ML-r2SCAN gives a (103) slab of YMnFeGe₂ in #119 a r²SCAN adsorption energy of H of -0.13 eV.

an ML model of the study of adsorption in HSE06 (starting from r2SCAN's structures) predicts that a (10-11) slab of ScRuGe in #189 has a HSE06 ΔE_ads(H) of -1.20 eV.

an ML model of the study of adsorption in HSE06 (starting from r2SCAN's structures) predicts that the (100) surface of CdZn2P6 in Pna21 has a CO adsorption energy (HSE06) of -0.36 eV.

ML-RPBE predicts that a (010) slab of Ag₂GaAlO₄ in #58 has a *OH adsorption energy ΔE from RPBE of 1.71 eV.

ML-RPBE predicts that a (001) slab of PdTi₃Te₆ in #10 has a *CH₃ adsorption energy ΔE from RPBE of 1.14 eV.

ML-r2SCAN gives a (001) slab of CaGdMg₄ in #44 a r²SCAN adsorption energy of H of -0.72 eV.

an ML model of the study of adsorption in HSE06+D4 (starting from r2SCAN's structures) gives a (010) slab of germanium monosulfide in #35 an energy change on hydrogen adsorption using the HSE06 hybrid functional with Grimme's D4 dispersion of 1.07 eV.

ML-RPBE gives a (001) slab of HfPd₁₂Pb₃ in #123 a nitrogen adsorption energy calculated with the RPBE functional of 0.86 eV.